Estimates for ideal, clean interfaces

When Sr(111) deposited on B-terminated AlB2(0001) is calculated with ML-r²SCAN+rVV10 (remark: this method has passed no lab check, and failed one on pairs that react), the work of separation (WoS) is 2.7 J m⁻².

When MAX-phase Ti2AlN(0001) on rhombohedral InF3(0001) is calculated with ML-r²SCAN+rVV10 (remark: this method failed a lab check: work of separation), the work of interfacial separation is 4.8 J m⁻².

We ran ML-r²SCAN+rVV10 on Fm-3m HfB12(111) on P6/mmm HfB2(0001) and found that its work of interfacial separation is 8.7 J m⁻².

We ran ML-r²SCAN+rVV10 on orthorhombic InGaN2(100) [wurtzite (11-20)] on monoclinic Ga2O3(100) and found that its work of interfacial separation is 0.7 J m⁻².

When cubic V3Si(111) on orthorhombic SrZnO2(001) is calculated with ML-r²SCAN+rVV10 (remark: this method failed a lab check: work of separation), the work of interfacial separation is 2.5 J m⁻².

We ran ML-r²SCAN+rVV10 on rhombohedral RbNdSe2(0001) on hexagonal MoSe2(0001) and found that its work of interfacial separation is 0.3 J m⁻².

We ran ML-r²SCAN+rVV10 on hexagonal Pm(0001) on orthorhombic InSbS3(001) (remark: this method failed a lab check: work of separation) and found that its work of interfacial separation is 2.7 J m⁻².

We ran ML-r²SCAN+rVV10 on fcc Co(100) on hexagonal SrAs(10-10) (remark: this method failed a lab check: work of separation) and found that its work of interfacial separation is 2.2 J m⁻².

When hexagonal AgCoO2(0001) on TiO2(110) [P4_2/mnm] is calculated with ML-r²SCAN+rVV10, the work of interfacial separation is 0.9 J m⁻².

When kesterite Cu2ZnSnS4(100) on rock-salt KH(100) is calculated with ML-r²SCAN+rVV10, the work of interfacial separation is 0.5 J m⁻².

We ran ML-r²SCAN+rVV10 on hexagonal ScB2(10-11) on tetragonal MoSi2(001) and found that its work of interfacial separation is 3.1 J m⁻².

When cubic TmAu(110) on cubic RuGe(110) is calculated with ML-r²SCAN+rVV10 (remark: this method failed a lab check: work of separation), the work of interfacial separation is 3.1 J m⁻².

When orthorhombic AuSn4(110) on half-Heusler HoNiSb(110) is calculated with ML-r²SCAN+rVV10 (remark: this method failed a lab check: work of separation), the work of interfacial separation is 1.5 J m⁻².

We ran ML-r²SCAN+rVV10 on bcc V(111) on hexagonal Ru7B3(0001) and found that its work of interfacial separation is 6.2 J m⁻².

When fluorite-type NiSi2(111) on orthorhombic AuSn4(001) is calculated with ML-r²SCAN+rVV10, the work of interfacial separation is 1.4 J m⁻².

When fcc Al(100) on tetragonal Mn2Au(110) is calculated with ML-r²SCAN+rVV10, the work of interfacial separation is 2.7 J m⁻².